formula, space group, system, functional, remark, result
amorphous 48.2WO3·20.5Al2O3·31.3SiO2, -, -, ML-r2SCAN+rVV10, a learned potential made the glass, Young's modulus 51.5 GPa
Mg6SeS5, #12, -, ML-G0W0 with spin-orbit coupling, -, estimated band gap 4.42 eV
MnTi2Co3, P-3m1, -, ML-r2SCAN meta-GGA, -, estimated band gap 0.00 eV
ordered Be2HgTe0.75Se1.5S0.75, #8, calculated at 300 K, ML-r2SCAN meta-GGA, -, isotopically pure lattice thermal conductivity 2.03 W/(m K)